Approximate values from a learned model for known or invented materials (not first-principles results)

[ML-r2SCAN meta-GGA] trigonal intermetallic Hf2ThRu3 (space group P-3m1): modulus of rigidity (G) = 66 GPa